Approximate values from a learned model for materials that may not exist (not simulated directly).

BaAl2Se4 (Cccm) | ML-r²SCAN and r²SCAN+rVV10 | total (electronic + ionic) dielectric constant: 8.1
Li3UV2S6 (C2/m) | ML-r²SCAN and r²SCAN+rVV10 | total (electronic + ionic) dielectric constant: 18.5
LaYC2O6F2 (P3221) | ML-r²SCAN and r²SCAN+rVV10 | total (electronic + ionic) dielectric constant: 10.2
LiBaBS3 (P-3m1) | ML-HSE06 | total (electronic + ionic) dielectric constant: 11.1
H32C26N2O7 (C2/c) | ML-r²SCAN and r²SCAN+rVV10 | total (electronic + ionic) dielectric constant: 3.81
CuVO3 (Pnma) | ML-r²SCAN+U, with HSE06's ε∞ | total (electronic + ionic) dielectric constant: 21.0
Zr2TiCu3O9 (P1) | ML-r2SCAN | total (electronic + ionic) dielectric constant: 26.4
Rb2MgHfO4 (I-4) | ML-PBE0 | total (electronic + ionic) dielectric constant: 8.5
Be2Al3BO8 (P21/m) | ML-r²SCAN+U | total (electronic + ionic) dielectric constant: 8.3
KAs4O6I (Cmc21) | ML-r²SCAN+U and HSE06 | total (electronic + ionic) dielectric constant: 10.0
mercury(II) tungstate (C2/c) | ML-r2SCAN | total (electronic + ionic) dielectric constant: 13.7
MgCa2UO6 (R3) | ML-HSE06 | total (electronic + ionic) dielectric constant: 13.1